Within ML-r²SCAN, amorphous Al2O3 covered by Mg3Hf, with 7 interfacial O atoms per nm² (remark: a learned potential made the glass) is found to have an unrelaxed work of separation of 2.56 J/m^2.
amorphous HfO2 covered by crystalline Ta3ScC4 was studied in ML-r²SCAN (remark: a learned potential made the glass), where its unrelaxed work of separation equals 2.02 J/m^2.
Within ML-r²SCAN, amorphous Al2O3 covered by crystalline Zr3AlC4 (remark: a learned potential made the glass) is found to have an unrelaxed work of separation of 2.93 J/m^2.
Within ML-r²SCAN, amorphous SiO2 covered by Pb3Nb (remark: a learned potential made the glass) is found to have an unrelaxed work of separation of 0.04 J/m^2.
Within ML-r²SCAN, amorphous HfO2 covered by crystalline VN (remark: a learned potential made the glass) is found to have an unrelaxed work of separation of 1.80 J/m^2.
Within ML-r²SCAN, Re3Nb on amorphous ZrO2 with 4.5 O/nm² between them (remark: a learned potential made the glass) is found to have an unrelaxed work of separation of 3.38 J/m^2.
amorphous SiO2 covered by MoCu was studied in ML-r²SCAN (remark: a learned potential made the glass), where its unrelaxed work of separation equals 0.73 J/m^2.
Within ML-r²SCAN, amorphous SiO2 covered by Mo3Ru (remark: a learned potential made the glass) is found to have an unrelaxed work of separation of 1.61 J/m^2.
Os3Lu on amorphous Al2O3 was studied in ML-r²SCAN (remark: a learned potential made the glass), where its unrelaxed work of separation equals 2.70 J/m^2.
amorphous Al2O3 covered by InW, with 2 interfacial O atoms per nm² was studied in ML-r²SCAN (remark: a learned potential made the glass), where its unrelaxed work of separation equals 1.27 J/m^2.
Within ML-r²SCAN, amorphous ZrO2 covered by Y3Si (remark: a learned potential made the glass) is found to have an unrelaxed work of separation of 4.37 J/m^2.
Within ML-r²SCAN, amorphous HfSiO4 covered by Mn3Ti (remark: a learned potential made the glass) is found to have an unrelaxed work of separation of 2.28 J/m^2.
amorphous Al2O3 covered by Sr3Co, with 2 interfacial O atoms per nm² was studied in ML-r²SCAN (remark: a learned potential made the glass), where its unrelaxed work of separation equals 2.47 J/m^2.
amorphous Al2O3 covered by crystalline Al3V was studied in ML-r²SCAN (remark: a learned potential made the glass), where its unrelaxed work of separation equals 1.54 J/m^2.
Au3Be on amorphous HfO2 with 2 O/nm² between them was studied in ML-r²SCAN (remark: a learned potential made the glass), where its unrelaxed work of separation equals 3.08 J/m^2.
Within ML-r²SCAN, amorphous HfSiO4 covered by IrZn (remark: a learned potential made the glass) is found to have an unrelaxed work of separation of 0.80 J/m^2.
Within ML-r²SCAN, amorphous Al2O3 covered by crystalline Ir3ZrN4 (remark: a learned potential made the glass) is found to have an unrelaxed work of separation of 1.43 J/m^2.
crystalline ReIrN2 on amorphous HfSiO4 with 2 O/nm² between them was studied in ML-r²SCAN (remark: a learned potential made the glass), where its unrelaxed work of separation equals 1.43 J/m^2.
Within ML-r²SCAN, crystalline Zr3MoN4 on amorphous ZrO2 (remark: a learned potential made the glass) is found to have an unrelaxed work of separation of 2.73 J/m^2.
amorphous ZrO2 covered by MoNi was studied in ML-r²SCAN (remark: a learned potential made the glass), where its unrelaxed work of separation equals 2.48 J/m^2.
Within ML-r²SCAN, amorphous ZrO2 covered by crystalline Os (remark: a learned potential made the glass) is found to have an unrelaxed work of separation of 1.74 J/m^2.
amorphous Al2O3 covered by Ir3W was studied in ML-r²SCAN (remark: a learned potential made the glass), where its unrelaxed work of separation equals 1.75 J/m^2.
amorphous ZrO2 covered by LuRu was studied in ML-r²SCAN (remark: a learned potential made the glass), where its unrelaxed work of separation equals 3.99 J/m^2.
AgAu3 on amorphous ZrO2 was studied in ML-r²SCAN (remark: a learned potential made the glass), where its unrelaxed work of separation equals 0.57 J/m^2.
amorphous HfSiO4 covered by crystalline TiVC2 was studied in ML-r²SCAN (remark: a learned potential made the glass), where its unrelaxed work of separation equals 0.87 J/m^2.
amorphous HfSiO4 covered by CaBa was studied in ML-r²SCAN (remark: a learned potential made the glass), where its unrelaxed work of separation equals 2.70 J/m^2.
N3Nb on amorphous Al2O3 was studied in ML-r²SCAN (remark: a learned potential made the glass), where its unrelaxed work of separation equals 1.49 J/m^2.
Within ML-r²SCAN, amorphous HfO2 covered by crystalline Mo3Zn (remark: a learned potential made the glass) is found to have an unrelaxed work of separation of 2.22 J/m^2.
amorphous Al2O3 covered by crystalline Nb3Hf was studied in ML-r²SCAN (remark: a learned potential made the glass), where its unrelaxed work of separation equals 3.33 J/m^2.
Within ML-r²SCAN, amorphous HfSiO4 covered by crystalline MoZrC2, with 2 interfacial O atoms per nm² (remark: a learned potential made the glass) is found to have an unrelaxed work of separation of 2.14 J/m^2.
Within ML-r²SCAN, amorphous HfO2 covered by crystalline V3CuN4 (remark: a learned potential made the glass) is found to have an unrelaxed work of separation of 1.58 J/m^2.
amorphous ZrO2 covered by Ru3Pd was studied in ML-r²SCAN (remark: a learned potential made the glass), where its unrelaxed work of separation equals 1.66 J/m^2.